1. glassy Te₀.₃₃As₀.₃₂Ge₀.₁₉Se₀.₁₆: ML-r²SCAN+rVV10 (remark: a learned potential made the glass) density (d) 4.98 g/cm³
2. glassy Se₀.₆₆Si₀.₂₂As₀.₁₂: ML-r²SCAN+rVV10 (remark: a learned potential made the glass) density (d) 3.63 g/cm³
3. glassy Sn₀.₄₁Zr₀.₃₆Ga₀.₂₃O₁.₈₉: ML-r²SCAN+rVV10 (remark: a learned potential made the glass) density (d) 5.90 g/cm³
4. amorphous Si87Hf13 oxynitride with 9% N: ML-r²SCAN+rVV10 (remark: a learned potential made the glass) density (d) 3.09 g/cm³
5. glassy calcium silicon boron yttrium oxynitride (Si/(Ca+Si+B+Y) = 0.35, B/(Ca+Si+B+Y) = 0.13, Y/(Ca+Si+B+Y) = 0.09, N/(N+O) = 0.4): ML-r²SCAN+rVV10 (remark: a learned potential made the glass) density (d) 3.05 g/cm³
6. amorphous Ni44Au50P6: ML-r²SCAN (remark: a learned potential made the glass) density (d) 14.13 g/cm³
7. glassy In₀.₇₁Sn₀.₁₇La₀.₁₂O₁.₅₉: ML-r²SCAN+rVV10 (remark: a learned potential made the glass) density (d) 6.73 g/cm³
8. amorphous C26Se74: ML-r²SCAN+rVV10 (remark: a learned potential made the glass) density (d) 3.82 g/cm³
9. glassy Te₀.₇₉Ge₀.₁₁Se₀.₁: ML-r²SCAN+rVV10 (remark: a learned potential made the glass) density (d) 5.45 g/cm³
10. glassy silicon yttrium calcium oxynitride (Y/(Si+Y+Ca) = 0.38, Ca/(Si+Y+Ca) = 0.1, N/(N+O) = 0.5): ML-r²SCAN+rVV10 (remark: a learned potential made the glass) density (d) 3.89 g/cm³
11. amorphous Hf56Mg44 oxynitride with 33% N: ML-r²SCAN+rVV10 (remark: a learned potential made the glass) density (d) 7.47 g/cm³
12. glassy InSnGaOx (In:Sn:Ga = 45:38:17): ML-r²SCAN+rVV10 (remark: a learned potential made the glass) density (d) 6.55 g/cm³
13. glassy Al₀.₅₉Si₀.₃₈P₀.₀₃O₁.₇₂: ML-r²SCAN+rVV10 (remark: a learned potential made the glass) density (d) 2.71 g/cm³
14. glassy silicon yttrium oxynitride (Y/(Si+Y) = 0.17, N/(N+O) = 0.31): ML-r²SCAN+rVV10 (remark: a learned potential made the glass) density (d) 3.10 g/cm³
15. amorphous Hf77Nb11Ge9Si3 oxide: ML-r²SCAN+rVV10 (remark: a learned potential made the glass) density (d) 8.20 g/cm³
16. glassy S₀.₅₂Sb₀.₄₈: ML-r²SCAN+rVV10 (remark: a learned potential made the glass) density (d) 4.37 g/cm³
17. glassy Sb₀.₅₅Se₀.₄₅: ML-r²SCAN+rVV10 (remark: a learned potential made the glass) density (d) 5.54 g/cm³
18. glassy aluminum lanthanum oxynitride (La/(Al+La) = 0.19, N/(N+O) = 0.24): ML-r²SCAN+rVV10 (remark: a learned potential made the glass) density (d) 3.95 g/cm³
19. amorphous Ti55Si38Hf7 oxide: ML-r²SCAN+rVV10 (remark: a learned potential made the glass) density (d) 3.52 g/cm³
20. amorphous La44Zr39C17 oxynitride with 32% N: ML-r²SCAN+rVV10 (remark: a learned potential made the glass) density (d) 5.71 g/cm³
21. glassy hafnium boron potassium oxynitride (B/(Hf+B+K) = 0.14, K/(Hf+B+K) = 0.09, N/(N+O) = 0.46): ML-r²SCAN+rVV10 (remark: a learned potential made the glass) density (d) 8.64 g/cm³
22. glassy Ta₀.₈₁Ti₀.₁₉O₂.₄₁: ML-r²SCAN+rVV10 (remark: a learned potential made the glass) density (d) 6.99 g/cm³
23. amorphous Hf51La27Zr14Si8 oxide: ML-r²SCAN+rVV10 (remark: a learned potential made the glass) density (d) 7.43 g/cm³
24. glassy Ge₀.₅₂Al₀.₂₈W₀.₁₃Mg₀.₀₇O₁.₉₂: ML-r²SCAN+rVV10 (remark: a learned potential made the glass) density (d) 4.10 g/cm³